Estimates, from a fitted model

compound | ML-estimated band gap [eV]
Cs2MnSn3S8 | 2.27
DyTl9Te6 | 0.49
H2IrC1.2Na0.8O4 | 3.26
CsTaMoO6 | 3.25
CrMo4Se8 | 0.60
Sr2GeS4 | 3.11
LiZn2ScO4 | 4.26
Li0.95Na0.05SrPO4 | 7.66